Estimates, from a fitted model

# ML-estimated bandgap [eV]; ML-estimated formation enthalpy per atom [eV atom⁻¹]
Cr2MnSe4 1.13 -0.76
monoclinic Al2C2F2H4O8.46P2S0.54 (P2_1/m) 6.57 -2.0
rhombohedral CuGa0.48Cr0.52O2 (R-3m) 2.97 -1.7
tetragonal GdP2LuO8 (I4_1/amd) 7.89 -3.4
orthorhombic Ir2InLiO6 (Pbca) 0.43 -1.3
Al3AgAs2O2 1.37 -1.5
cubic Ga0.79In0.21As0.173Sb0.827 (F-43m) 0.54 -0.22
Hg2Sn2Ag4GeSe9 1.06 -0.27
SnZnSr2H2O6 3.98 -2.2
Zn2Ag2CoS0.03Se1.97O2 1.44 -0.8
Li3P0.06As0.94 1.79 -0.78
ordered GaAs0.875P0.125 1.54 -0.43
CeSe0.5S1.5 1.67 -2.1
Sr3Bi2WO9 2.83 -2.4
tetragonal SnCdRb2S4 (I-4) 2.82 -1.0
Y2.4Er0.6LuSe6 1.56 -2.1
Ti2Gd2Se2O5 1.17 -3.1
Cs0.6Na2.4LaCl6 6.58 -2.4
K3MoO4F 4.66 -2.4
GdNaS2O8 6.67 -2.3
ZnCa3N2O 2.09 -1.5
As3P1.5N3.5 1.99 0.02
BiNb2TmO8 3.44 -2.8
monoclinic Zn3Cs2S4 (P2/c) 3.91 -1.2
RbBa0.92Sr0.08AsO4 5.34 -2.4
Pb2In3Cs9Se11 2.20 -1.1
BiCl0.25Br0.75 0.39 -0.55
As3Rb 1.44 -0.28
ordered K0.5Rb1.5CrO4 2.95 -2.1
In1.05Cu1.54Se1.46 1.00 -0.34
In0.6Ga0.53As0.47P0.4 1.05 -0.35
Zn0.365Si0.3171Ga0.1359S (F-43m) 3.22 -0.9